ML estimates for materials that may not exist (not calculations):

Compound  Symmetry  Theory  Result
YSCl  Pmmn  ML-r²SCAN+rVV10  mean lattice thermal conductivity with one isotope of each element at 300 K by the Boltzmann equation in r2SCAN 5.4 W/(m K)
BaCu4Ag2Te2Se2  P-4  ML-r²SCAN  mean electron mass 0.219 m_e